Machine-learning estimates for known or invented materials (not calculations):

When beryllium substituting for calcium (Be_Ca) in AgCaSb (space group Pnma) is calculated with ML-r2SCAN with HSE06 band edges (remark: further charges may be stable), the acceptor ionization energy (0/−) is 0.35 eV.
We ran ML-HSE06 on lithium substituting for mercury (Li_Hg) in Cd₂HgSeTe₂ (space group Cmc2₁) (remark: further charges may be stable) and found that its acceptor ionization energy (0/−) is 0.02 eV.
We ran ML-r2SCAN+rVV10 with HSE06 band edges on hydrogen at an interstitial site (Hᵢ) in AgBaSb (space group P6₃/mmc) (remark: further charges may be stable) and found that its acceptor ionization energy (0/−) is 0.00 eV.
We ran ML-HSE06 on O on Sb's site in Ba3SbN (space group P63/mmc) (remark: further charges may be stable) and found that its acceptor ionization energy (0/−) is 1.34 eV.
When magnesium substituting for gallium (Mg_Ga) in As₄B₃Ga (space group P-43m) is calculated with ML-r2SCAN with HSE06 band edges (remark: further charges may be stable), the acceptor ionization energy (0/−) is 0.04 eV.
We ran ML-r2SCAN with HSE06 band edges on N on Se's site in Mg2GeSe4 (space group Pnma) (remark: further charges may be stable) and found that its acceptor ionization energy (0/−) is 0.43 eV.
When antimony substituting for sulfur (Sb_S) in Ca₂P₂S₆ (space group P2₁/c) is calculated with ML-r2SCAN with HSE06 band edges (remark: further charges may be stable), the acceptor ionization energy (0/−) is 2.00 eV.
When nitrogen substituting for sulfur (N_S) in As₂CuS (space group Pbca) is calculated with ML-r2SCAN+rVV10 with HSE06 band edges (remark: further charges may be stable), the acceptor ionization energy (0/−) is 0.13 eV.
When Cu on Ba's site in BaCu2Te2 (space group Pnma) is calculated with ML-HSE06 (remark: further charges may be stable), the acceptor ionization energy (0/−) is 0.00 eV.
We ran ML-HSE06 on Ge on Te's site in MoTe2 (space group R32) (remark: further charges may be stable) and found that its acceptor ionization energy (0/−) is 0.48 eV.
We ran ML-r2SCAN+rVV10 with HSE06 band edges on Mg on Dy's site in KDyS2 (space group R-3m) (remark: further charges may be stable; 4f levels left out) and found that its acceptor ionization energy (0/−) is 0.59 eV.
We ran ML-HSE06 on the cadmium vacancy (V_Cd) in ordered Cd₀.₂₅Zn₀.₇₅O (space group P3m1) (remark: further charges may be stable) and found that its acceptor ionization energy (0/−) is 0.82 eV.
When yttrium substituting for indium (Y_In) in ordered In₀.₅Al₀.₅Sb (space group I-42d) is calculated with ML-HSE06 (remark: further charges may be stable), the acceptor ionization energy (0/−) is 1.50 eV.
When Si on Sb's site in SbI3 (space group R-3) is calculated with ML-r2SCAN+rVV10 with HSE06 band edges (remark: further charges may be stable), the acceptor ionization energy (0/−) is 1.31 eV.
When K on Ca's site in CaHf(BO3)2 (space group R-3c) is calculated with ML-DD-RSH-CAM (remark: further charges may be stable), the acceptor ionization energy (0/−) is 2.14 eV.
When nitrogen substituting for sulfur (N_S) in ordered Ba₀.₂₅Sr₀.₇₅S (space group Cmmm) is calculated with ML-r2SCAN with HSE06 band edges (remark: further charges may be stable), the acceptor ionization energy (0/−) is 1.85 eV.
When chlorine substituting for sulfur (Cl_S) in Cd₂MgSSe₂ (space group Cmc2₁) is calculated with ML-r2SCAN+rVV10 with HSE06 band edges (remark: further charges may be stable), the acceptor ionization energy (0/−) is 2.58 eV.
We ran ML-r2SCAN+rVV10 with HSE06 band edges on phosphorus substituting for tellurium (P_Te) in Mn₃O₂Te (space group P6₃/mmc) (remark: further charges may be stable) and found that its acceptor ionization energy (0/−) is 0.28 eV.
When a gallium-on-selenium antisite (Ga_Se) in GaSe₆Y₃ (space group Cmc2₁) is calculated with ML-HSE06 (remark: further charges may be stable), the acceptor ionization energy (0/−) is 1.85 eV.
We ran ML-r2SCAN with HSE06 band edges on tin substituting for scandium (Sn_Sc) in O₆Sc₃Y (space group Ia-3) (remark: further charges may be stable) and found that its acceptor ionization energy (0/−) is 4.13 eV.
We ran ML-DD-RSH-CAM on the nitrogen vacancy (V_N) in GeN₄SiZn₂ (space group I-4) (remark: further charges may be stable) and found that its acceptor ionization energy (0/−) is 4.08 eV.
When nitrogen substituting for oxygen (N_O) in Ba₃CdO₆Pt (space group R-3c) is calculated with ML-DD-RSH-CAM (remark: further charges may be stable), the acceptor ionization energy (0/−) is 2.73 eV.
When Bi on Zn's site in ZnSiN2 (space group Pna21) is calculated with ML-r2SCAN with HSE06 band edges (remark: further charges may be stable), the acceptor ionization energy (0/−) is 4.01 eV.
When the silicon vacancy (V_Si) in O₃SiTl₂ (space group Cmc2₁) is calculated with ML-r2SCAN with HSE06 band edges (remark: further charges may be stable), the acceptor ionization energy (0/−) is 1.10 eV.